Estimated by a model fitted to DFT

ML-r²SCAN+rVV10 run on hexagonal Cd (0001) grown on orthorhombic Nb2C (100) finished: W_sep = 2.75 J/m2
ML-r²SCAN+rVV10 run on rhombohedral NaHF2 (11-20) grown on hexagonal InN (10-10) finished: W_sep = 0.84 J/m2
ML-r²SCAN+rVV10 run on face-centered cubic Al (111) grown on cubic LaS (100) finished: W_sep = 1.2 J/m2
ML-r²SCAN+rVV10 run on body-centered cubic Nb (110) grown on tetragonal ScVO4 (110) (remark: this method failed a lab check: work of separation) finished: W_sep = 2.28 J/m2
ML-r²SCAN+rVV10 run on P63/mmc Nd(0001) on Fm-3m YH2(110) finished: W_sep = 1.55 J/m2
ML-r²SCAN+rVV10 run on trigonal Te (10-10) grown on cubic ZnTe (100) finished: W_sep = 0.35 J/m2
ML-r²SCAN+rVV10 run on bct In (110) grown on cubic SrPd2 (110) finished: W_sep = 2.32 J/m2
ML-r²SCAN+rVV10 run on hexagonal Zr (10-11) grown on orthorhombic NiGe (001) finished: W_sep = 4.4 J/m2
ML-r²SCAN+rVV10 run on cubic V3Si (110) grown on cubic ZrMo2 (111) finished: W_sep = 5.39 J/m2
ML-r²SCAN+rVV10 run on C54 RuAl2 (101) grown on orthorhombic SrCaSi (001) finished: W_sep = 1.77 J/m2
ML-r²SCAN+rVV10 run on hexagonal Tm (10-11) grown on trigonal Ta2C (0001) finished: W_sep = 3.48 J/m2
ML-r²SCAN+rVV10 run on hexagonal AcCl3 (10-10) grown on C54 RuAl2 (001) finished: W_sep = 0.52 J/m2
ML-r²SCAN+rVV10 run on cubic LaPb3 (100) grown on InSe (0001) (P-6m2) (remark: this method failed a lab check: work of separation) finished: W_sep = 0.7 J/m2
ML-r²SCAN+rVV10 run on Imm2 Cu2SnTe3(010) on F-43m ScPdSb(100) (remark: this method failed a lab check: work of separation) finished: W_sep = 1.06 J/m2
ML-r²SCAN+rVV10 run on fcc Cu (111) grown on orthorhombic GeF2 (101) (remark: this method failed a lab check: work of separation) finished: W_sep = 0.79 J/m2
ML-r²SCAN+rVV10 run on tetragonal Ta2B (001) grown on cubic ZnGa2O4 (100) (remark: this method failed a lab check: work of separation) finished: W_sep = 4.26 J/m2
ML-r²SCAN+rVV10 run on cubic CaO (100) grown on tetragonal AlInP2 (100) [zincblende (110)] finished: W_sep = 0.84 J/m2
ML-r²SCAN+rVV10 run on CrSi2-type TaGe2 (10-10) grown on monoclinic NdS2 (100) (remark: this method failed a lab check: work of separation) finished: W_sep = 1.53 J/m2
ML-r²SCAN+rVV10 run on I41/amd Sn(100) on R-3m KLaS2(10-14) (remark: this method failed a lab check: work of separation) finished: W_sep = 0.48 J/m2
ML-r²SCAN+rVV10 run on P63/mmc C(0001) on P63/mmc Os(10-11) finished: W_sep = 0.64 J/m2
ML-r²SCAN+rVV10 run on hexagonal MoN (11-20) grown on cubic Ir (110) finished: W_sep = 4.33 J/m2
ML-r²SCAN+rVV10 run on Sc (0001) on top of rock salt-structured CaO (001) (remark: this method failed a lab check: a work of adhesion's change between two substrates) finished: W_sep = 1.07 J/m2
ML-r²SCAN+rVV10 run on Fm-3m Rh(100) on P4/mmm CuAu(110) finished: W_sep = 4.14 J/m2
ML-r²SCAN+rVV10 run on anti-ThCr2Si2-type La2BiO2 (103) grown on cubic YH2 (111) finished: W_sep = 1.06 J/m2